Neither calculated nor measured, every value below is a machine-learned model's estimate of what the named method would find. Some random noise has been added.

The short answer is that the ML-estimated r2SCAN interface segregation energy (referenced to the dopant inside the semiconductor, negative if the best interface site attracts it) for a single Bi atom replacing Si at the interface that Si(111) forms with Sb (remark: an idealized interface) is -1.4 eV.
Modelling Ni(001) in contact with rock salt-type TaN(001) across an interface containing H at 0.88 monolayer coverage (remark: not checked against measurements) with ML-estimated r2SCAN, one finds that the work of separation (relaxed, with the impurity staying on whichever surface gives the lower energy) is 1.72 J/m2.
For one F atom in an interstitial position as a nearest neighbour of Nb at a site normally held by Si in SiC (P63mc), the binding energy (neutral pair relative to its separate neutral parts, positive if bound) expected from ML-estimated HSE06 is 2.9 eV.
For Zr at an interstitial site at the Ge(110) face beneath a layer of Li (remark: an idealized interface), ML-estimated r2SCAN gives the bulk-to-interface segregation energy as -2.3 eV.
The entry for the N-on-O substitution with one N atom in an interstitial position as its nearest neighbour in Ga2O3 records the ML-estimated HSE06 binding energy (energy released when two neutral defects form a neutral pair) as about 3.1 eV.
Modelling Si (Fd-3m) containing the N interstitial attached to the Ga2V cluster with ML-estimated HSE06, one finds that the neutral-interstitial binding energy is about 4.3 eV.
Checked the ML-estimated HSE06 vacancy-dopant cluster binding energy (amount by which the neutral cluster lies below all its isolated neutral parts) for a vacancy with three Sb and one Al on neighbouring lattice sites in Si and got about 6.41 eV.
The segregation energy that ML-estimated r2SCAN assigns to one W atom in an interstitial position at the Sr/Si(110) interface (remark: an idealized interface) is about -1.0 eV.
The ML-estimated HSE06 functional places the interstitial trapping energy for an interstitial Ru atom attached to a vacancy decorated with three C on adjacent substitutional sites in Ge (remark: all defects neutral) at 3.6 eV.
ML-estimated HSE06 puts the defect-pair binding energy for the 1NN complex of Fe at an interstitial site with F at a site normally held by S in zinc-blende ZnS (remark: all defects neutral) at about 1.2 eV.
With the ML-estimated r2SCAN functional, the energy of segregation (dopant at the optimal interface site minus dopant in the semiconductor) for Ga at a site normally held by Ge placed at the amorphous Lu0.8Nb0.2O1.7-on-Ge(001) interface (remark: an idealized interface; a learned potential made the glass) works out to about -0.41 eV.
For the Pt2Ge (Fe2P type)/Si(111) interface with substitutional Te on the Si site (remark: an idealized interface), the segregation energy expected from ML-estimated r2SCAN is -1.7 eV.
We consider Te occupying one Si site sitting between the SrSi film and the SiGe(110) surface (remark: an idealized interface), for which the ML-estimated r2SCAN minimum segregation energy (interface minus semiconductor interior, at the most favourable site) is -2.72 eV.
